| compound | method | remark | effective gate work function φm,eff [eV] |
|---|---|---|---|
| largely disordered PbZn on amorphous HfO2 | ML-r2SCAN | a learned potential made the glass; this method failed a lab check | 3.99 |